Surrogate-model predictions

| crystal | symmetry | system | theory | remark | result |
|---|---|---|---|---|---|
| polar orthorhombic HfO2 | - | substitutional N on the O site adjacent to the In_Hf substitutional defect | estimated HSE06 | shallow levels aren't counted | (-1/-2) level measured from the valence band maximum 2.23 eV |
| Al2O3 | C2/m | +2 state of C(O) diffusing via V(O), θ-phase | ML-estimated r2SCAN | - | migration barrier 2.67 eV |
| 4H-SiC | - | As_Si-Mg_Si pair | ML-HSE06 | shallow levels aren't counted | transition level above valence band (0/-1) 0.8 eV |